Estimated by a model fitted to DFT

1. P-6m2 MoC(11-20) on Fd-3m LuRh2(110): ML-r2SCAN+rVV10 work of separation 4.11 J/m²
2. Cr2AlC(10-10) [P63/mmc]/InN(11-20) [P63mc] interface: ML-r2SCAN+rVV10 (remark: this method failed a lab check: work of separation) work of separation 1.79 J/m²
3. Cmc21 BaZnF4(010) on Fddd Sc2S3(001): ML-r2SCAN+rVV10 work of separation 0.83 J/m²
4. Al(110) [Fm-3m]/NiMnSb(100) [F-43m] interface: ML-r2SCAN+rVV10 work of separation 3.04 J/m²
5. Co(10-10) [P63/mmc]/Ni5Ge3(110) [C2] interface: ML-r2SCAN+rVV10 work of separation 3.41 J/m²
6. P21/m HfTe3(001) on Fm-3m PbS(100): ML-r2SCAN+rVV10 (remark: this method failed a lab check: work of separation) work of separation 0.39 J/m²
7. Re(0001) [P63/mmc]/W5Si3(100) [I4/mcm] interface: ML-r2SCAN+rVV10 work of separation 3.71 J/m²
8. NdRhO3(100) [Pnma]/Ba2TiO4(10-1) [P21/c] interface: ML-r2SCAN+rVV10 work of separation 1.88 J/m²
9. WTe2(001) [Pmn21]/CoPt(100) [P4/mmm] interface: ML-r2SCAN+rVV10 work of separation 1.36 J/m²
10. PtAl(100) [P213]/SrY2O4(001) [Pnma] interface: ML-r2SCAN+rVV10 (remark: this method failed a lab check: work of separation) work of separation 1.58 J/m²
11. BaNbO3(110) [Pm-3m]/PtSn2(111) [Fm-3m] interface: ML-r2SCAN+rVV10 work of separation 0.9 J/m²
12. Ta2Ni(110) [I4/mcm]/PbF2(111) [Fm-3m] interface: ML-r2SCAN+rVV10 (remark: this method failed a lab check: work of separation) work of separation 2.41 J/m²
13. P-6m2 LiPd(10-10) on I41/amd HfSiO4(100): ML-r2SCAN+rVV10 (remark: this method failed a lab check: work of separation) work of separation 1.13 J/m²
14. Pm-3m SrHg(100) on Fm-3m Ca(100): ML-r2SCAN+rVV10 work of separation 1.82 J/m²
15. MoP(10-10) [P-6m2]/YVO4(110) [I41/amd] interface: ML-r2SCAN+rVV10 (remark: this method failed a lab check: work of separation) work of separation 0.67 J/m²
16. PdSb2(110) [Pa-3]/YAg(110) [Pm-3m] interface: ML-r2SCAN+rVV10 work of separation 2.57 J/m²